Estimates, from a fitted model

For each compound: ML-estimated band gap [electron-volts]; ML-estimated volume per atom [Å³]; ML-estimated static dielectric constant; ML-estimated Young's modulus [gigapascals]; ML-estimated formation enthalpy per atom [eV/atom]
Ba₂ScSbSe₅ = 1.67 28.8 26.0 57 -1.63
CoRb₂Se₂ = 2.06 31.7 7.4 24 -1.00
CsHgBi₀.₉₅Tl₀.₀₅Se₃ = 1.41 32.7 20.5 28 -0.62
Si0.9Cu0.1S2 = 2.38 23.8 6.5 31 -0.78
BaLiB₅O₉ = 5.64 10.94 6.9 70 -2.80
NaAl0.96Fe0.04O2 = 5.11 12.65 7.3 100 -2.89
Sr4Nd0.1TaGa0.9O8 = 4.48 14.20 18.9 150 -3.15
Ba₃Ag₂Sn₀.₄Ge₁.₆S₈ = 2.52 25.2 11.9 54 -1.28
Mg₀.₉₉Hg₀.₀₁Se₃ = 1.63 24.3 11.7 47 -0.69
Y2In4O9 (space group Pbam) = 3.67 13.07 13.2 180 -2.60
Nd₈As₂S₁₅ = 2.26 22.9 18.6 80 -1.94
Se₀.₉₅S₀.₀₅ = 1.91 27.6 11.0 24 0.03
Mg₃Nb₂MnO₉ = 2.86 11.01 15.4 190 -2.93
K₂Ta₂V₅AgO₁₉ = 2.27 15.41 19.0 74 -2.45
CrSr₂S₅ = 1.37 22.7 12.3 56 -1.47
As3N5 = 2.59 13.68 10.8 110 0.38
Rb₁.₉Cs₀.₁PdCl₄ = 1.96 32.6 4.80 18 -1.65
ZnSbO₂Cl = 3.58 17.88 12.1 52 -1.52
K₃Sm(SbO₄)₂ = 3.85 16.30 11.3 90 -2.25
Lu₀.₈Er₀.₂InFe₂O₆ = 1.84 11.45 20.8 200 -2.32
VZn₂Bi₀.₂₅La₀.₇₅O₆ = 2.75 12.87 14.7 100 -2.42
BaSeV = 1.00 26.3 14.6 66 -1.29
Pb₀.₉₉₇₈Ca₀.₀₀₂₂Se = 0.24 28.7 247 67 -0.50
LiZn₀.₀₈Cd₀.₉₂P (space group F4̄3m) = 1.39 18.59 15.5 100 -0.57